At the ML-DFT-r2SCAN level, Rh5InGa4 (R3m) shows a plasma frequency of 4.48 eV.
At the ML-DFT-r2SCAN level, Sc2Nb4Al3C3 (Pm) shows a plasma frequency of 2.63 eV.
According to ML-DFT-r2SCAN, CaGa6 (Pm-3m) has a plasma frequency of 5.22 eV.
At the ML-DFT-r2SCAN level, BaSr24La3Ag8 (R-3m) shows a plasma frequency of 1.40 eV.